Machine-learning estimates, not calculations

We ran ML-estimated HSE06 on the first-neighbour pair formed by Sc occupying one Hf site and the N_i defect in monoclinic HfO2 and found that its pair binding energy (Sc_Hf(-1) + N_i(+3) → Sc_Hf–N_i(+2)) is 1.4 eV.
When the Li interstitial with one H atom in an interstitial position as its nearest neighbour in beta-Ga2O3 is calculated with estimated HSE06, the pair binding energy (H_i(+1) + Li_i(+1) → H_i–Li_i(+2)) is -0.23 eV.
We ran ML-estimated HSE06 on a complex of Al at a Si site and Te in place of one C atom in 4H-SiC and found that its fixed-charge binding energy for Al_Si(-1) + Te_C(+2) → Al_Si–Te_C(+1) is 1.36 eV.
When In on Zr's site next to Sr on Zr's site in monoclinic ZrO2 in P21/c is calculated with surrogate HSE06, the binding energy in the neutral charge state is 0.85 eV.